Estimates for ideal, clean interfaces

P-3m1 CaMg2As2(0001) with a P6_3/mmc TaS2(0001) overlayer by ML-predicted r²SCAN+rVV10 (remark: this method failed a lab check: work of separation) -> work of interfacial separation 0.8 J m⁻²
V(110)–MgCO3(10−14) interface by ML-predicted r²SCAN+rVV10 (remark: this method failed a lab check: a work of adhesion's change between two substrates) -> work of separation (WoS) 0.9 J m⁻²